1. Ni₃Sb₄As₂Pt₉ (Cmmm): ML-r²SCAN bulk modulus 163 GPa
2. AlSnO₃ (C2/m): ML-G0W0 with spin-orbit coupling predicted band gap 4.4 eV